Estimated by a model fitted to DFT

Formula; Theory; Remark; Interfacial work of separation [J m-2]
Im-3m Na(110) on P-31c Ti6O(10-10); ML-r2SCAN+rVV10; -; 1.1
R-3m PdCoO2(01-15) on R-3m Ti5Al2C3(0001); ML-r2SCAN+rVV10; -; 5.1
Fd-3m LuIr2(111) on Fm-3m CaF2(111); ML-r2SCAN+rVV10; this method failed a lab check: work of separation; 0.9
Fm-3m NdTe(100) on I4/mmm TaNi2(112); ML-r2SCAN+rVV10; -; 2.7
Ta2C(0001)–Y(0001) interface; ML-r2SCAN+rVV10; this method has passed no lab check, and failed one on pairs that react; 3.4
TaMoN(001)/Be2C(111) interface; ML-r2SCAN+rVV10; this method failed a lab check: work of separation; 1.1
YCo5(11-21)/Sr2Ge(010) interface; ML-r2SCAN+rVV10; this method failed a lab check: work of separation; 2.3
Mn2Au(001)/TaON(11-1) interface; ML-r2SCAN+rVV10; this method failed a lab check: work of separation; 2.3
Ta2Ni(101)/tetragonal MoO2(001) interface; ML-r2SCAN+rVV10; -; 3.9
HfSiO4(100)/ScAl3C3(0001) interface; ML-r2SCAN+rVV10; -; 1.8
F-43m CdS(100) on R3m ZrCl2(0001); ML-r2SCAN+rVV10; -; 0.3
NbGa3(112)/NiS(11-20) interface; ML-r2SCAN+rVV10; -; 2
Mg(0001)/NbAu2(11-20) interface; ML-r2SCAN+rVV10; -; 2.7
CsPbCl3(100)/SrZnO2(001) interface; ML-r2SCAN+rVV10; -; 1.2
V(100)/BiTi8O7(010) interface; ML-r2SCAN+rVV10; -; 3.1
P4/mbm Nb3B2(100) on Cmcm BaPdS2(110); ML-r2SCAN+rVV10; this method failed a lab check: work of separation; 2.4
TaAs2(20-1)/YbHg(100) interface; ML-r2SCAN+rVV10; -; 2.6
Ca4P2O(001)/GaSb(100) interface; ML-r2SCAN+rVV10; -; 1
TiTc(100)/PtIn2(110) interface; ML-r2SCAN+rVV10; -; 2.9
Sb2TeSe2(0001)/PbS(100) interface; ML-r2SCAN+rVV10; -; 0.3
Ga2AsP(100) [zincblende (110)]/Pb2OClF(010) interface; ML-r2SCAN+rVV10; -; 0.6
Co2FeAl(110)/ZrGeTe4(010) interface; ML-r2SCAN+rVV10; this method failed a lab check: work of separation; 1.1
Cmcm Nb2B3(010) on I4/mmm MoSi2(001); ML-r2SCAN+rVV10; -; 4.7
CuAl2(110)/VTc(110) interface; ML-r2SCAN+rVV10; -; 3.8
TiRe(100)/Si3Ge(112) [diamond structure (110)] interface; ML-r2SCAN+rVV10; this method failed a lab check: work of separation; 5.5
tetragonal MoO2(001)/MnF2(100) interface; ML-r2SCAN+rVV10; this method failed a lab check: work of separation; 1.4
Pt2Si(101)/Y2BiO2(101) interface; ML-r2SCAN+rVV10; -; 1.6
Pm-3m HfRu(100) on Pm-3m HoMg(110); ML-r2SCAN+rVV10; -; 4
Fd-3m YRh2(110) on P42/nmc HfO2(001); ML-r2SCAN+rVV10; this method failed a lab check: work of separation; 2
Ir(111)/RbBr(100) interface; ML-r2SCAN+rVV10; this method failed a lab check: work of separation; 0.5
PtCoO2(0001)/SrIn2P2(0001) interface; ML-r2SCAN+rVV10; this method failed a lab check: work of separation; 3.7
P4/mbm Nb3B2(100) on Fm-3m Cu(100); ML-r2SCAN+rVV10; -; 3.3